1. Cd (0001) deposited on fluorite-type ThO$_2$ (110): ML-r²SCAN+rVV10 with HSE06 band edges n-type barrier height 2.9 eV
2. Pt$_3$Sn (111) deposited on spinel-type ZnGa$_2$O$_4$ (001): ML-r²SCAN+rVV10 with HSE06 band edges n-type barrier height 1.5 eV
3. Al (111) deposited on Ti-ended tetragonal perovskite-type PbTiO$_3$ (100): ML-r²SCAN+rVV10 with HSE06 band edges n-type barrier height 0.4 eV
4. Ir (001) deposited on orthorhombic perovskite-type YAlO$_3$ (010): ML-r²SCAN+rVV10 with HSE06 band edges n-type barrier height 4.3 eV
5. Ce (111) deposited on Pb-ended tetragonal perovskite-type PbTiO$_3$ (100): ML-r²SCAN+rVV10 with HSE06 band edges n-type barrier height 0.6 eV
6. Ag(001) on Li2O(111) (antifluorite structure): ML-r²SCAN+rVV10 with HSE06 band edges n-type barrier height 4.8 eV
7. Re (0001) deposited on valentinite-type Sb$_2$O$_3$ (100): ML-r²SCAN+rVV10 with HSE06 band edges n-type barrier height 1.2 eV
8. Sc (0001) deposited on monoclinic tungsten trioxide-type WO$_3$ (001): ML-r²SCAN+rVV10 with HSE06 band edges n-type barrier height 0.1 eV
9. Bi (0001) deposited on SiO$_2$ (110) (rutile type): ML-r²SCAN+rVV10 with HSE06 band edges n-type barrier height 2.9 eV
10. Ir (111) deposited on scheelite-type SrMoO$_4$ (112): ML-r²SCAN+rVV10 with HSE06 band edges n-type barrier height 1.6 eV
11. Cd (0001) deposited on trigonal boria-type B$_2$O$_3$ (01$\bar{1}$1): ML-r²SCAN+rVV10 with HSE06 band edges n-type barrier height 2.6 eV
12. TiAl (101) deposited on rutile-type MgF$_2$ (110): ML-r²SCAN+rVV10 with HSE06 band edges n-type barrier height 2.5 eV